Formula, Symmetry, Theory, Remark, Highest-frequency Γ mode without LO–TO splitting [cm^-1]
KYMg2S4, P-3m1, ML-r²SCAN, without LO-TO splitting, 378
La2Th4O11, "Cm, #8", ML-r²SCAN, without LO-TO splitting, 566
Sr18PdTi6Si2O36, Fmmm, ML-r²SCAN, without LO-TO splitting, 905
DyAgS2, I41md, ML-r²SCANh, without LO-TO splitting, 298
GaSiSe3, "P31, #144", ML-r²SCAN+rVV10, without LO-TO splitting, 531
SrPdTeO6, "P312, #149", ML-r²SCAN, without LO-TO splitting, 669
W2Ga5, "P4/mbm, #127", ML-r²SCAN, without LO-TO splitting, 263
AgCd2AlSe2S2, "Cm, #8", ML-r²SCAN+rVV10, without LO-TO splitting, 437
Cs5SnP3, "C2/m, #12", ML-r²SCAN, without LO-TO splitting, 336
La3RuSn, "P-1, #2", ML-r²SCAN, without LO-TO splitting, 175
Sr2P2O7, "Cmc21, #36", ML-r²SCAN, without LO-TO splitting, 1178
Y2C3Te, "C2/m, #12", ML-r²SCAN, without LO-TO splitting, 1924
BaMgPtAg, R3m, ML-r²SCAN, without LO-TO splitting, 223
Si4In6BiSb7As2, "P1, #1", ML-r²SCANh, without LO-TO splitting, 407
BiCdO2F, Pnma, ML-r²SCAN+rVV10, without LO-TO splitting, 584
Ba3NF3, "P21/m, #11", ML-r²SCAN, without LO-TO splitting, 375
GdSn22SbO48, "Cmm2, #35", ML-r²SCAN, without LO-TO splitting, 781
CuZnW2Se8, "P1, #1", ML-r²SCAN, without LO-TO splitting, 302
SrSnGeO5, "C2/c, #15", ML-r²SCAN, without LO-TO splitting, 841
KTl2Zn2F7, I4/mmm, ML-r²SCAN, without LO-TO splitting, 427
Ga5Ir3O20, "P1, #1", ML-r²SCAN+U, without LO-TO splitting, 1005
MnVO3, "Cmcm, #63", ML-r²SCAN+U, without LO-TO splitting, 903
TaCu4Ag2BiO8, "C2, #5", ML-r²SCAN, without LO-TO splitting, 769
Ca4Ta2S9, "P21/c, #14", ML-r²SCAN, without LO-TO splitting, 427
NaLuS2, "P-3m1, #164", ML-r²SCAN, without LO-TO splitting, 290
Ag3O2(SiO3)2, "P21/c, #14", ML-r²SCAN, without LO-TO splitting, 997
Al3Ge2Sb3, R3m, ML-r²SCAN+rVV10, without LO-TO splitting, 361
Ba2Sc2Te5, "Pnma, #62", ML-r²SCAN+rVV10, without LO-TO splitting, 263
CsLiSi2O5, "P21, #4", ML-r²SCANh, without LO-TO splitting, 1135
GaO2, C2/c, ML-r²SCAN, without LO-TO splitting, 985
Na2W2O7, P-1, ML-r²SCAN, without LO-TO splitting, 975
Sc2Re2PbO11, "P1, #1", ML-r²SCAN, without LO-TO splitting, 976